Rough figures, taken from calculations and perturbed at random

## zinc-blende SiGe in F-43m, C_Si-H_i complex, an ordered alloy
approximate HSE06 results
remark: C_Si–H_i(-1) can rearrange into a lower defect; C_Si–H_i can rearrange into a lower defect
transition level above valence band (0/-1): 0.97 eV

## bulk 2H-MoS2, F occupying one S site immediately neighbouring the Mo vacancy
approximate HSE06 results
transition level above valence band (0/-1): 0.07 eV

## baddeleyite-type HfO2, Si_Hf-Ti_Hf pair
approximate HSE06 results
remark: the host may rearrange around Si_Hf–Ti_Hf(+2)
transition level above valence band (+2/+1): 0.37 eV

## β-Si3N4, C_Si substitutional defect with a single Ge atom replacing Si as its nearest neighbour
approximate HSE06 results
ε(-1/-2) above the valence band maximum: 4.12 eV

## cubic BN, B vacancy
approximate HSE06 results
ε(-1/-2) above the valence band maximum: 2.73 eV

## bixbyite In2O3 in Ia-3, complex of substitutional C on the O sublattice and Sn on the In site
approximate HSE06 results
remark: C_O–Sn_In(+7) has rearranged away from the named sites; C_O–Sn_In(+7) may not be converged; C_O–Sn_In(+5) may not be converged
ε(+7/+5) referenced to the valence band edge: 0.85 eV

## sinoite (Si2N2O), V_O-V_O pair
approximate HSE06 results
remark: v_O–v_O(+4) may not be converged
transition level above valence band (+4/+2): 0.38 eV

## cubic Y2O3, Zr on Y's site next to a vacancy of Y
approximate HSE06 results
remark: at or just beyond a band edge in HSE06
E(-2/-3) − E_VBM: 5.41 eV

## alpha-Al2O3 in R-3c, single Y atom replacing Al in the first coordination shell of one Y atom in place of a host Al atom
approximate HSE06 results
energy of the 0/-1 transition above the valence band top: 7.34 eV

## tetragonal SrTiO3, Sr monovacancy in the first coordination shell of Nb on the Ti sublattice
approximate HSE06 results
remark: sensitive to the host's soft mode; the perfect host can distort, which the reference lacks; the host may rearrange around Nb_Ti–v_Sr(+2); a lower state of Nb_Ti–v_Sr(+2) may be missing
location of ε(+2/-1) above the valence band edge: 0.28 eV

## β-Ga2O3, N-on-O substitution in the first coordination shell of Ti substituting for Ga
approximate HSE06 results
transition level above valence band (+2/+1): 1.28 eV

## zinc-blende InP in F-43m, substitutional P on the In sublattice beside Cd at an In site
approximate HSE06 results
ε(+1/0) referenced to the valence band edge: 1.17 eV

## Hf0.5Zr0.5O2 in hafnia's polar orthorhombic form, with Hf and Zr in alternate (001) planes, Mg_Hf-Sr_Hf complex
approximate HSE06 results
remark: the host may rearrange around Mg_Hf–Sr_Hf(+2); the host may rearrange around Mg_Hf–Sr_Hf(+1)
ε(+2/+1) referenced to the valence band edge: 0.6 eV

## wurtzite AlN in P63mc, complex of the Li-on-Al substitution and C at a site normally held by N at nearest-neighbour separation
approximate HSE06 results
remark: C_N–Li_Al(+3) can rearrange into a lower defect; C_N–Li_Al(+2) has rearranged away from the named sites; C_N–Li_Al can rearrange into a lower defect
transition level above valence band (+3/+2): 1.15 eV

## hexagonal La2O3, Sr in place of one La atom
approximate HSE06 results
remark: the host may rearrange around Sr_La(+1)
ε(+1/0) above the valence band maximum: 0.34 eV

## monoclinic ZrO2, first-neighbour pair formed by a single C atom replacing O and C occupying one O site
approximate HSE06 results
remark: a level of C_O–C_O may be missing
+1/0 level relative to the VBM: 4.02 eV

## wurtzite GaN, Al on Ga's site next to a vacancy of N
approximate HSE06 results
ε(+1/0) − E_V: 3.53 eV

## 4H-SiC, 1NN complex of P occupying one C site with a vacancy on the C sublattice
approximate HSE06 results
ε(+3/+2) above the valence band maximum: 0.79 eV

## zinc-blende GaAs in F-43m, complex of Se substituting for As and the Ga vacancy
approximate HSE06 results
0/-1 thermodynamic level (from VBM): 0.33 eV

## zinc-blende ZnSe, V_Zn-V_Zn complex
approximate HSE06 results
remark: v_Zn–v_Zn can rearrange into a lower defect
-3/-4 thermodynamic level (from VBM): 2.67 eV

## diamond (C), first-neighbour pair formed by substitutional B on the C site and an empty C lattice site
approximate HSE06 results
remark: B_C–v_C(-3) may not be converged
-2/-3 charge-state transition energy above the VBM: 4.99 eV

## diamond cubic Si, Ge on Si's site next to a vacancy of Si
approximate HSE06 results
+1/0 charge-state transition energy above the VBM: 0.23 eV

## zinc-blende AlAs, H interstitial next to an extra, interstitial H atom
approximate HSE06 results
remark: at or just beyond a band edge in HSE06
transition level for 0/-2 relative to the VBM: 3.13 eV

## rutile SnO2, Ga on the Sn sublattice and the Sb_Sn substitutional defect side by side
approximate HSE06 results
location of ε(+2/+1) above the valence band edge: -0.13 eV